Q: What does ML-r²SCAN give for Sc4B5Pb2Se10 in #139?
A: The plasma energy is 2.17 eV.